# Values estimated by a neural network for possibly hypothetical materials

Compound; Symmetry; Method; Hole effective mass mp* [mₑ]
orthorhombic K12SrBeO8; Cmcm; ML-r2SCAN; 13.7
triclinic C11H13NO3S; P-1; ML-r2SCAN+rVV10; 9.9